{"compound": "La5Sn3Cl", "space_group": "Ama2, No. 40", "method": "ML-DFT-r2SCAN", "θ_Debye [K]": 228}
{"compound": "TiNb3V8B8C4", "space_group": "Cmmm", "method": "ML-DFT-r2SCAN", "θ_Debye [K]": 878}
{"compound": "B2O3", "space_group": "P3121", "method": "ML-DFT-r2SCAN", "θ_Debye [K]": 674}
{"compound": "Ta9PdRh2Au3", "space_group": "R3m, No. 160", "method": "ML-DFT-r2SCAN", "θ_Debye [K]": 285}
{"compound": "La3Se4", "space_group": "I-43d", "method": "ML-DFT-r2SCAN", "θ_Debye [K]": 232}
{"compound": "La3YIn4", "space_group": "P4/mmm, No. 123", "method": "ML-DFT-r2SCAN", "θ_Debye [K]": 202}
{"compound": "Mg3Rh3Zn8", "space_group": "Immm", "method": "ML-DFT-r2SCAN", "θ_Debye [K]": 318}
{"compound": "SrOs3RhB4", "space_group": "Pc", "method": "ML-DFT-r2SCAN", "θ_Debye [K]": 412}
{"compound": "Ca5In3N6", "space_group": "Im-3m, No. 229", "method": "ML-DFT-r2SCAN", "θ_Debye [K]": 475}
{"compound": "Tm4C2BiS", "space_group": "P-6m2", "method": "ML-DFT-r2SCAN", "θ_Debye [K]": 311}
{"compound": "NiTe2O5", "space_group": "Pbcn", "method": "ML-r2SCAN+U", "θ_Debye [K]": 341}
{"compound": "Mg5Rh6As", "space_group": "Immm", "method": "ML-DFT-r2SCAN", "θ_Debye [K]": 427}
{"compound": "Hf3Ta6B4P8W3", "space_group": "P-6m2, No. 187", "method": "ML-DFT-r2SCAN", "θ_Debye [K]": 470}
{"compound": "La14ScSi", "space_group": "P4/mmm", "method": "ML-DFT-r2SCAN", "θ_Debye [K]": 168}
{"compound": "TiMoCu", "space_group": "P4/nmm, No. 129", "method": "ML-DFT-r2SCAN", "θ_Debye [K]": 444}
{"compound": "Eu2ZnSb2", "space_group": "Ibam, No. 72", "method": "ML-r2SCAN+rVV10", "θ_Debye [K]": 211}
{"compound": "Sr3ZnAl2", "space_group": "P-3m1, No. 164", "method": "ML-DFT-r2SCAN", "θ_Debye [K]": 256}
{"compound": "Ga4SiAu4", "space_group": "R3m, No. 160", "method": "ML-DFT-r2SCAN", "θ_Debye [K]": 151}
{"compound": "LiP2O5", "space_group": "Pnma, No. 62", "method": "ML-r2SCAN+U", "θ_Debye [K]": 473}
{"compound": "BaAgGa2", "space_group": "Pnma, No. 62", "method": "ML-DFT-r2SCAN", "θ_Debye [K]": 215}
{"compound": "Y3RhIn3Ge2", "space_group": "P-62m, No. 189", "method": "ML-DFT-r2SCAN", "θ_Debye [K]": 333}
{"compound": "LaCu2Sn", "space_group": "P6_3/mmc, No. 194", "method": "ML-DFT-r2SCAN", "θ_Debye [K]": 238}
{"compound": "Ba2Co2Si2Sb", "space_group": "P-1, No. 2", "method": "ML-DFT-r2SCAN", "θ_Debye [K]": 261}
{"compound": "Ba2MgAl3", "space_group": "Cmcm, No. 63", "method": "ML-DFT-r2SCAN", "θ_Debye [K]": 270}
{"compound": "Sr4ZnIr3O12", "space_group": "P-1", "method": "ML-DFT-r2SCAN", "θ_Debye [K]": 392}
{"compound": "Pr2Co7B3", "space_group": "P1", "method": "ML-DFT-r2SCAN", "θ_Debye [K]": 436}
{"compound": "AsCuTe2O8", "space_group": "P-1, No. 2", "method": "ML-DFT-r2SCAN", "θ_Debye [K]": 346}
{"compound": "Sr2Ac2O5", "space_group": "P21/c", "method": "ML-DFT-r2SCAN", "θ_Debye [K]": 295}
{"compound": "Sm2GeSi2", "space_group": "Immm", "method": "ML-DFT-r2SCAN", "θ_Debye [K]": 333}
{"compound": "ScTa6Nb", "space_group": "Amm2, No. 38", "method": "ML-DFT-r2SCAN", "θ_Debye [K]": 255}
{"compound": "La4RhAl", "space_group": "F-43m, No. 216", "method": "ML-DFT-r2SCAN", "θ_Debye [K]": 180}
{"compound": "Ca2Ir4MgSb3", "space_group": "P-4m2, No. 115", "method": "ML-DFT-r2SCAN", "θ_Debye [K]": 229}